Estimated by a model fitted to DFT

formula	space group	system	functional	remark	result
alpha-quartz GeO2	P3121	Ca_Ge substitution next to a Sn atom occupying a Ge site	ML-HSE06	shallow levels aren't counted	E(0/-1) − E_VBM 2.44 eV
wurtzite AlN	-	Ca_Al substitution beside a C_Al substitution	estimated HSE06	shallow levels aren't counted	ε(+2/+1) − E_V 0.24 eV
C	Fd-3m	complex of a F_i interstitial and an O_i interstitial	ML-predicted HSE06	shallow levels aren't counted	ε(0/-1) − E_V 0.43 eV
diamond cubic Si	Fd-3m	Ag_Si-Cr_i complex	estimated HSE06	shallow levels aren't counted	ε(0/-1) − E_V 0.89 eV